{"formula": "Sn2MoO7", "sg": "P1", "xc": "ML-r2SCAN+rVV10", "effective hole mass for density of states calculations [m₀]": 5.7}
{"formula": "RhCu2O2F", "sg": "R-3m", "xc": "ML-r²SCAN", "effective hole mass for density of states calculations [m₀]": 9.0}
{"formula": "SrMnP2O8", "sg": "C2/m", "xc": "ML-r2SCAN+U", "effective hole mass for density of states calculations [m₀]": 3.75}
{"formula": "Cs5Pu5Po14Te10S21", "sg": "Cm", "xc": "ML-r2SCAN+rVV10", "effective hole mass for density of states calculations [m₀]": 3.72}
{"formula": "HgFe6Cd2F24", "sg": "P1", "xc": "ML-r2SCAN+U+rVV10", "effective hole mass for density of states calculations [m₀]": 7.4}
{"formula": "GaLi5O4", "sg": "Pmmn", "xc": "ML-r²SCAN", "effective hole mass for density of states calculations [m₀]": 6.2}
{"formula": "Mg2Ba2RbF9", "sg": "R3m", "xc": "ML-r²SCAN", "effective hole mass for density of states calculations [m₀]": 16.8}
{"formula": "NbTh2O5", "sg": "I4/m", "xc": "ML-r²SCAN", "effective hole mass for density of states calculations [m₀]": 7.3}
{"formula": "BiLaBa3S6", "sg": "P-1", "xc": "ML-r2SCAN+rVV10", "effective hole mass for density of states calculations [m₀]": 3.20}
{"formula": "Mn2Y3NaO9", "sg": "P-3m1", "xc": "ML-r2SCAN+U", "effective hole mass for density of states calculations [m₀]": 3.77}
{"formula": "CeTh3O8", "sg": "R-3m", "xc": "ML-r2SCAN+U", "effective hole mass for density of states calculations [m₀]": 4.9}
{"formula": "C14H19NO5S", "sg": "P21", "xc": "ML-r2SCAN+rVV10", "effective hole mass for density of states calculations [m₀]": 11.2}